Approximate values from a learned model for possibly hypothetical materials

We ran ML-r2SCAN+rVV10 on Rb2Ce2ScO6 (C2/m) and found that its smallest principal plasma frequency is 0.07 eV.
We ran ML-r2SCAN meta-GGA on La3RhGe2 (Pnma) and found that its smallest principal plasma frequency is 0.57 eV.
When Sn4IrC2 (Cmcm) is calculated with ML-r2SCAN meta-GGA, the smallest principal plasma frequency is 1.93 eV.
We ran ML-r2SCAN meta-GGA on Ca2Ru2Si2B (P2/m) and found that its smallest principal plasma frequency is 2.20 eV.
We ran ML-r2SCAN meta-GGA on YSc3Ir2 (R-3m) and found that its smallest principal plasma frequency is 2.59 eV.
When YSc3Zn2Ga6 (P63mc) is calculated with ML-r2SCAN meta-GGA, the smallest principal plasma frequency is 2.65 eV.
We ran ML-r2SCAN meta-GGA on Y3Ni4Ga2 (C2/m) and found that its smallest principal plasma frequency is 2.40 eV.
When Hf2Al3Sn (Fmmm) is calculated with ML-r2SCAN meta-GGA, the smallest principal plasma frequency is 3.34 eV.
We ran ML-r2SCAN meta-GGA on Y2Pd4GaB3 (P-4m2) and found that its smallest principal plasma frequency is 3.53 eV.
When AuTl3Bi (C2/m) is calculated with ML-r2SCAN meta-GGA, the smallest principal plasma frequency is 3.50 eV.
We ran ML-r2SCAN meta-GGA on HfSc2TiZn2 (C2/m) and found that its smallest principal plasma frequency is 1.43 eV.
When Ba19Al9N9 (C2/m) is calculated with ML-r2SCAN+rVV10, the smallest principal plasma frequency is 0.48 eV.
We ran ML-r2SCAN meta-GGA on YLa3Ru2 (P4/mmm) and found that its smallest principal plasma frequency is 2.55 eV.
When Sc2CuIn (P4/mmm) is calculated with ML-r2SCAN meta-GGA, the smallest principal plasma frequency is 3.82 eV.
When MgGe8In3 (R3m) is calculated with ML-r2SCAN meta-GGA, the smallest principal plasma frequency is 2.60 eV.
We ran ML-r2SCAN meta-GGA on HfTa5 (Cmmm) and found that its smallest principal plasma frequency is 5.45 eV.
When Ba4CuPd4Pb (Pmm2) is calculated with ML-r2SCAN meta-GGA, the smallest principal plasma frequency is 1.35 eV.
We ran ML-r2SCAN meta-GGA on NiRhCuIn (Pmmm) and found that its smallest principal plasma frequency is 4.26 eV.
When TiCrRe (I4/mmm) is calculated with ML-r2SCAN meta-GGA, the smallest principal plasma frequency is 3.57 eV.
When Sc5HfIn2 (Pbam) is calculated with ML-r2SCAN meta-GGA, the smallest principal plasma frequency is 2.17 eV.
When AgCoPd2F8 (C2/m) is calculated with ML-r2SCAN+U, the smallest principal plasma frequency is 0.38 eV.
When Mn10Nb12In2Fe6Sn7 (Cmmm) is calculated with ML-r2SCAN meta-GGA, the smallest principal plasma frequency is 1.30 eV.
When ScTaP (P4/nmm) is calculated with ML-r2SCAN+rVV10, the smallest principal plasma frequency is 2.68 eV.
We ran ML-r2SCAN meta-GGA on Ca3Au9Sn2 (Immm) and found that its smallest principal plasma frequency is 3.79 eV.